Neural-network predictions for known or invented materials (not simulated directly)

Task: estimate the ML-r2SCAN+SOC result for Ba2LaScCu2Se6 [Cmcm].
Answer: spin-splitting parameter α of the conduction band 0.0000 eV Å

Q: What does ML-r2SCAN+SOC give for AgBi3O4Br2 [Amm2]?
A: The spin-splitting parameter α of the conduction band is 1.1552 eV Å.